Surrogate-model predictions

Within ML-estimated r²SCAN, Ca migration by the vacancy mechanism in TaC (Fm-3m) (rock-salt, on C's site, paired with a vacancy of C) is found to have a migration barrier of 4.01 eV.